Machine-learning estimates, not calculations

formula  space group  system  method  migration barrier [eV]
fluorite-type CaF2  Fm-3m, cubic  diffusion of interstitial Si, net charge +4  ML-estimated r2SCAN  2.33
zircon-type O4SiZr  I41/amd, tetragonal  diffusion of interstitial Be, doubly positive  ML-predicted HSE06  0.4
Y2O3  Ia-3  Cl migration by the interstitial mechanism, bixbyite, charge -1  ML-r2SCAN  1.62
4H-CSi  P63mc, hexagonal  diffusion of interstitial Zr, doubly positive  estimated HSE06  2.44
ordered crystalline GaInO4Zn  P2/m, monoclinic  diffusion of interstitial vanadium, triply positive  ML-r2SCAN  1.16
TiO2  I41/amd  Pt migration by the interstitial mechanism, anatase, charge +4  ML-predicted HSE06  1.9
TeZn  -  diffusion of interstitial Sb, singly negative  surrogate HSE06  0.77
bulk 2H-S2W  P63/mmc, hexagonal  diffusion of interstitial Re, net charge 0  ML-r2SCAN  1.34
GaN  -  diffusion of interstitial O, doubly negative  estimated r2SCAN  1.71
bixbyite In2O3  Ia-3, cubic  diffusion of interstitial Co, singly positive  ML-r2SCAN  0.83
zincblende AsB  F-43m, cubic  diffusion of interstitial Sb, triply positive  ML-r2SCAN  2.6
ZnS  F-43m  Ti migration by the interstitial mechanism, zinc-blende, charge +3  surrogate r2SCAN  1.46
Al2O3  R-3c  I migration by the interstitial mechanism, corundum, charge +1  ML-r2SCAN  1.66
Ge  -  Si–vacancy pair moving on the Ge sublattice, net charge 0  estimated r2SCAN  1.24
monoclinic HfO2  P21/c, monoclinic  diffusion of interstitial Co, triply positive  surrogate r2SCAN  3.76
OZn  -  diffusion of interstitial Cu, doubly positive  estimated r2SCAN  0.53
monoclinic O2Zr  P21/c, monoclinic  diffusion of interstitial Al, singly negative  surrogate r2SCAN  2.15
rhombohedral FOY  R-3m, rhombohedral  Hf–vacancy pair moving on the Y sublattice, doubly negative  ML-HSE06  3.3
wurtzite BeO  P63mc, hexagonal  Ga–vacancy pair moving on the O sublattice, singly positive  ML-HSE06  3.7
diamond-cubic C  Fd-3m, cubic  diffusion of interstitial Cr, doubly positive  estimated r2SCAN  2.57
YF3  Pnma  Au migration by the interstitial mechanism, orthorhombic, charge +3  surrogate HSE06  2.14
WC-type NTa  P-6m2, hexagonal  Be–vacancy pair moving on the N sublattice  surrogate r2SCAN  4.59
La2O3  P-3m1  C migration by the interstitial mechanism, hexagonal, charge +2  surrogate r2SCAN  1.36
AlN  -  Cl–vacancy pair moving on the N sublattice, triply positive  ML-estimated r2SCAN  4.57
MgO  -  diffusion of interstitial Mn, triply positive  ML-estimated r2SCAN  1
AsGa  -  diffusion of interstitial O, net charge 0  ML-estimated HSE06  2.05
NiSi  Pnma  K migration by the vacancy mechanism, orthorhombic, on Ni's site, paired with a vacancy of Ni  surrogate r2SCAN  2.57
zircon-type HfO4Si  I41/amd, tetragonal  diffusion of interstitial Nb, net charge +5  estimated r2SCAN  1.2
Pt  Fm-3m  Re migration by the vacancy mechanism, fcc, on Pt's site, paired with a vacancy of Pt  ML-estimated r2SCAN  1.63
bcc Ta  Im-3m, cubic  La–vacancy pair moving on the Ta sublattice  ML-estimated r2SCAN  1.25
rutile O2Sn  P42/mnm, tetragonal  diffusion of interstitial K, singly positive  ML-estimated HSE06  0.36
SeZn  -  Ti–vacancy pair moving on the Zn sublattice, triply negative  ML-estimated HSE06  1.66